# Predictions of a model fitted to DFT for real and hypothetical materials (not simulated directly)

With ML-r2SCAN+rVV10 with HSE06 band edges, we obtain for a Sn-for-Mg substitution (Sn<sub>Mg</sub>) in ordered Mg<sub>0.4</sub>Zn<sub>0.6</sub>Te (No. 5) (under the most favorable growth conditions for the defect) (remark: further charges may be stable) a formation energy with Fermi level in mid gap of 1.19 eV.
Calculations on a missing In atom (v<sub>In</sub>) in Sc<sub>7</sub>In<sub>24</sub>SbS<sub>48</sub> (No. 146) (under the most favorable growth conditions for the defect) with ML-r2SCAN with HSE06 band edges (remark: further charges may be stable) yield a formation energy with Fermi level in mid gap of 0.82 eV.
With ML-r2SCAN+rVV10 with HSE06 band edges, we obtain for a Cl-for-Se substitution (Cl<sub>Se</sub>) in CsSiSe<sub>3</sub> (No. 14) (under the most favorable growth conditions for the defect) (remark: further charges may be stable) a formation energy with Fermi level in mid gap of 1.15 eV.
Calculations on an As-for-S substitution (As<sub>S</sub>) in Ag<sub>2</sub>CdSnSe<sub>2</sub>S<sub>2</sub> (No. 5) with an ML model of the study of a defect (r2SCAN+rVV10, against HSE06's band edges) (remark: further charges may be stable) yield a defect's formation energy in mid-gap, under the growth that favours it of 1.25 eV.